Estimates for ideal, clean interfaces

According to surrogate r²SCAN+rVV10, the trigonal Pd$_3$P$_2$S$_8$ (0001)/rhombohedral YOF (0001) interface has a W$_{sep}$ of 0.11 J/m2. According to surrogate r²SCAN+rVV10, Pm-3m KTaO3(110) on Fm-3m LiBr(100) has a W$_{sep}$ of 0.52 J/m2. According to surrogate r²SCAN+rVV10, Fm-3m LaH2(110) on Fm-3m HgPo(100) has a W$_{sep}$ of 1.98 J/m2. According to surrogate r²SCAN+rVV10, the tetragonal Cu$_2$ZnGeSe$_4$ (103)/foordite SnNb$_2$O$_6$ (100) interface has a W$_{sep}$ of 0.38 J/m2.